Machine-learning estimates, not calculations

Q: What does estimated r²SCAN give for Au interstitial migration in rhombohedral lanthanum aluminate [R-3c, #167] (q = +3)?
A: The migration barrier is 2.07 eV.

Q: What does estimated HSE give for a Mg–Sn defect pair (MgGa–SnIn) in CuAu-type GaInAs2 (alloy in an ordered configuration)?
A: The binding energy ((Mg_Ga–Sn_In)⁰ formed from Mg_Ga¹⁻ + Sn_In¹⁺, positive = bound) is 0.28 eV.

Q: What does ML-estimated HSE give for an Al–Cl defect pair (AlLa–ClO) in hexagonal lanthanum oxide [P-3m1, #164] (remark: shallow levels aren't counted)?
A: The ε(3+/1+) − Ev is 0.65 eV.

Q: What does ML-predicted r²SCAN give for Ag migration by the vacancy mechanism in NiSi2 [Fm-3m] (fluorite-type, on Ni's site, paired with a vacancy of Ni)?
A: The migration barrier is 3.57 eV.

Task: estimate the ML-r²SCAN result for Ti migration by the interstitial mechanism in InGaZnO4 [P2/m] (ordered crystalline, charge +2).
Answer: migration barrier 1.21 eV

Task: estimate the surrogate HSE result for Al on Si's site next to Mn on C's site in 4H-SiC [P63mc].
Answer: binding energy (neutral pair from neutral constituents, positive = bound) 2.35 eV

Q: What does estimated HSE give for an Ag–F defect pair (AgAl–FO) in α-alumina [R-3c, #167]?
A: The binding energy ((Ag_Al–F_O)¹⁻ formed from Ag_Al²⁻ + F_O¹⁺, positive = bound) is 1.53 eV.

Task: estimate the ML-estimated HSE result for a W–H defect pair (W_S–H_i) in tungstenite (tungsten disulfide) [P6_3/mmc, #194] (remark: shallow levels aren't counted).
Answer: ε(1+/0) − Ev 0.63 eV

Q: What does ML-HSE give for Ag on Ga's site next to interstitial Li in wurtzite GaN [P63mc] (remark: shallow levels aren't counted)?
A: The ε(1+/0) − Ev is 0.42 eV.

Q: What does estimated HSE give for C on O's site next to interstitial N in alpha-SnO [P4/nmm]?
A: The binding energy ((C_O–N_i)³⁺ formed from C_O⁰ + N_i¹⁺ + 2 h⁺, positive = bound) is 2.59 eV.

Task: estimate the ML-estimated r²SCAN result for B interstitial migration in α-quartz silica [P3_221, #154] (q = 0).
Answer: migration barrier 2.07 eV

Q: What does ML-estimated r²SCAN give for N interstitial migration in monoclinic zirconia [P2_1/c, #14] (q = +1)?
A: The migration barrier is 2.29 eV.

Q: What does ML-r²SCAN give for Be interstitial migration in silicon (q = 0)?
A: The migration barrier is 0.54 eV.

Q: What does estimated HSE give for La on B's site next to P on B's site in BN [F-43m]?
A: The binding energy ((La_B–P_B)²⁻ formed from La_B⁰ + P_B²⁻, positive = bound) is 1.18 eV.

Q: What does estimated HSE give for Zn on Al's site next to interstitial O in wurtzite AlN [P63mc] (remark: shallow levels aren't counted)?
A: The ε(1+/0) − Ev is 0.47 eV.

Task: estimate the ML-HSE result for an In–Nb defect pair (InHf–NbHf) in monoclinic hafnium oxide [P2_1/c, #14] (remark: shallow levels aren't counted).
Answer: ε(0/1-) − Ev 4.02 eV

Q: What does ML-estimated HSE give for an Ag–Cl defect pair (Ag_In–Cl_i) in indium phosphide?
A: The binding energy (neutral pair from neutral constituents, positive = bound) is 1.5 eV.

Q: What does ML-HSE give for an As–H defect pair (As_N–H_i) in beta-silicon nitride?
A: The binding energy (Fermi energy at the conduction band edge, positive = bound) is 0.25 eV.

Q: What does ML-HSE give for a defect pair of N replacing O and vanadium at an interstitial site in bixbyite indium oxide (remark: shallow levels aren't counted)?
A: The ε(4+/2+) − Ev is 0.58 eV.

Q: What does surrogate HSE give for a C–Li defect pair (C_Ge–Li_i) in zinc-blende SiGe (alloy in an ordered configuration)?
A: The binding energy (neutral pair from neutral constituents, positive = bound) is -0.14 eV.

Task: estimate the estimated HSE result for Mg on Sn's site next to interstitial Cu in rutile SnO2 [P42/mnm] (remark: shallow levels aren't counted).
Answer: ε(0/1-) − Ev 2.58 eV

Task: estimate the ML-estimated HSE result for a Mn–Si defect pair (MnGa–SiAs) in gallium arsenide.
Answer: binding energy ((Mn_Ga–Si_As)¹⁻ formed from Mn_Ga⁰ + Si_As¹⁻, positive = bound) 0.17 eV

Task: estimate the ML-estimated r²SCAN result for Pt migration by the interstitial mechanism in Sc2O3 [Ia-3] (bixbyite, charge +2).
Answer: migration barrier 1.77 eV

Q: What does ML-predicted HSE give for a Na–O defect pair (Na_i–O_i) in aluminum arsenide?
A: The binding energy ((Na_i–O_i)¹⁺ formed from Na_i¹⁺ + O_i⁰, positive = bound) is 0.29 eV.

Task: estimate the surrogate HSE result for Pd on C's site next to interstitial C in C [Fd-3m].
Answer: binding energy (neutral pair from neutral constituents, positive = bound) 4.24 eV

Q: What does ML-predicted HSE give for Al migration by the interstitial mechanism in ZnSe [F-43m] (zinc-blende, charge 0)?
A: The migration barrier is 1 eV.

Q: What does ML-predicted r²SCAN give for V_P-mediated N_P diffusion in gallium phosphide (q = +1)?
A: The migration barrier is 2.83 eV.

Q: What does ML-HSE give for B on Ge's site next to Na on Ge's site in rutile GeO2 [P42/mnm]?
A: The binding energy ((B_Ge–Na_Ge)²⁻ formed from B_Ge¹⁻ + Na_Ge¹⁻, positive = bound) is 0.82 eV.

Q: What does surrogate HSE give for B on Hf's site next to Y on Zr's site in HfZrO4 [Pc] (an ordered alloy)?
A: The binding energy ((B_Hf–Y_Zr)⁴⁻ formed from B_Hf³⁻ + Y_Zr¹⁻, positive = bound) is -0.15 eV.

Task: estimate the ML-predicted HSE result for a F–Si defect pair (FO–SiO) in beta-gallium oxide [C2/m, #12].
Answer: binding energy (neutral pair from neutral constituents, positive = bound) 1.31 eV

Q: What does ML-HSE give for Hf on Zr's site next to Sn on Zr's site in ZrSiO4 [I41/amd] (remark: shallow levels aren't counted)?
A: The ε(0/2-) − Ev is 4.97 eV.

Q: What does ML-HSE give for a Ba–Bi defect pair (BaGe–BiGe) in germanium (remark: shallow levels aren't counted)?
A: The Ec − ε(0/1-) is 0.3 eV.